{"compound": "SrHfO3", "space_group": "Pnma", "system": "O diffusion via vacancies, ion charge: -2, path: the easiest", "method": "ML-HSE06 on a learned potential's paths", "migration energy [eV]": 0.6}
{"compound": "La3LiSnSe7", "space_group": "P63", "system": "Li migration by the vacancy mechanism, charge: 1, path: the easiest", "method": "ML-HSE06 on a learned potential's paths", "migration energy [eV]": 0.7}
{"compound": "Bi", "space_group": "Fd-3m", "system": "interstitial Bi (Bi_i) diffusion, path: the easiest", "method": "ML-r2SCAN on a learned potential's paths", "migration energy [eV]": 0.0}
{"compound": "RhPd14Cu", "space_group": "Amm2", "system": "Cu migration by the interstitial mechanism, path: the easiest", "method": "ML-r2SCAN on a learned potential's paths", "migration energy [eV]": 0.5}
{"compound": "zinc-blende BeTe", "system": "interstitial Be (Be_i) diffusion, ion charge: 2, path: the easiest", "method": "ML-r2SCAN on a learned potential's paths", "migration energy [eV]": 0.3}
{"compound": "GaYP2", "space_group": "I-42d", "system": "Y migration by the vacancy mechanism, charge: 3, path: the easiest", "method": "ML-HSE06 on a learned potential's paths", "migration energy [eV]": 1.0}
{"compound": "Ti8Se3", "space_group": "C2/m", "system": "Se diffusion via vacancies, ion charge: -2, path: the easiest", "method": "ML-r2SCAN on a learned potential's paths", "migration energy [eV]": 1.9}
{"compound": "KLaSiO4", "space_group": "P2_1/c", "system": "interstitial La (La_i) diffusion, ion charge: 2, path: the easiest", "method": "ML-r2SCAN on a learned potential's paths", "migration energy [eV]": 1.4}
{"compound": "Sr3Sc2As4", "space_group": "C2/c", "system": "As migration by the vacancy mechanism, charge: -3, path: the easiest", "method": "ML-r2SCAN+rVV10 on a learned potential's paths", "migration energy [eV]": 1.1}
{"compound": "Ta4AlN3", "space_group": "P6_3/mmc", "system": "Al diffusion via vacancies, path: the easiest", "method": "ML-r2SCAN on a learned potential's paths", "migration energy [eV]": 0.8}
{"compound": "NiAl2S4", "space_group": "Fd-3m", "system": "S diffusion via vacancies, path: the easiest", "method": "ML-r2SCAN on a learned potential's paths", "migration energy [eV]": 1.1}
{"compound": "MgNi5P", "space_group": "P4/mmm", "system": "Mg diffusion via vacancies, path: the easiest", "method": "ML-r2SCAN on a learned potential's paths", "migration energy [eV]": 1.8}
{"compound": "AgInS2", "space_group": "I-42d", "system": "Ag migration by the interstitial mechanism, charge: 1, path: the easiest", "method": "ML-HSE06 on a learned potential's paths", "migration energy [eV]": 0.1}
{"compound": "YIn7Rh8O24", "space_group": "P6_3/mmc", "system": "In diffusion via vacancies, ion charge: 3, path: the easiest", "method": "ML-HSE06 on a learned potential's paths", "migration energy [eV]": 1.9}
{"compound": "Y6Sn11Bi", "space_group": "P-3m1", "system": "interstitial Bi (Bi_i) diffusion, path: the easiest", "method": "ML-r2SCAN on a learned potential's paths", "migration energy [eV]": 0.4}
{"compound": "NiPdAs", "space_group": "P4/nmm", "system": "Ni diffusion via vacancies, path: the easiest", "method": "ML-r2SCAN on a learned potential's paths", "migration energy [eV]": 1.0}